Machine-learning estimates, not calculations

Task: estimate the ML-predicted r2SCAN+rVV10 result for the cubic BaMoO3(110)/rock-salt NaH(100) interface (remark: this method failed a lab check: work of separation).
Answer: ideal work of separation 0.98 J/m²

Q: What does ML-predicted r2SCAN+rVV10 give for the hexagonal NbAu2(10-10)/tetragonal Hf3Ge2(110) interface?
A: The ideal work of separation is 4.32 J/m².